Properties predicted by machine learning for materials that may not exist:

ML-r²SCAN+rVV10 run on MgSb₂O₆(001) deposited on Sr₄As₂O(101) (remark: this method failed a lab check) finished: separation work = 2.48 J/m2
ML-r²SCAN+rVV10 run on CdCN₂(01-12) deposited on BaI₂(001) (remark: this method failed a lab check) finished: separation work = 0.43 J/m2